Surrogate-model predictions

## sapphire (Al2O3), V_O-Cu_i pair
ML-estimated HSE06 results
binding energy (positive if they attract) (v_O(-2) + Cu_i(-1) → v_O–Cu_i(-3)): 2.46 eV